# Output of a DFT surrogate for real and hypothetical materials

1. Ba2Rh4Ge3Sb (P-4m2): ML-r2SCAN meta-GGA mean interband ε2 from 800 to 2500 nm 37.1
2. AlAu$_8$ (I4/mmm): ML-r2SCAN meta-GGA mean interband ε2 from 800 to 2500 nm 26.1